Estimated by a model fitted to DFT

formula, theory, work of interfacial separation [J/m²]
P63/mcm Zr5Si3(10-10) on P63/mmc La(0001), ML-r²SCAN+rVV10, 2.54
cubic ZrB12(111)/cubic Cu3Au(100) interface, ML-r²SCAN+rVV10, 4.1
orthorhombic Sr2In2O5(100)/cubic ScNiSb(100) interface, ML-r²SCAN+rVV10, 2.64
cubic SrPd2(100)/orthorhombic Y3Ge5(011) interface, ML-r²SCAN+rVV10, 2.57